La<sub>3</sub>BeBiS<sub>7</sub> (space group No. 173) | ML-r2SCAN | non-SOC r2SCAN band gap: 1.9 eV